PbLa₂Sb₂Te₃ (P4/nmm); ML-r2SCAN, quasi-harmonic to first order; direction-averaged linear expansion coefficient αL(300 K) computed with the r2SCAN functional 16 10⁻⁶/K
Zr (0001)–single-layer BiOCl interface; ML-r2SCAN+rVV10 with HSE06 band edges (remark: this method failed a lab check); electron Schottky barrier 0.6 eV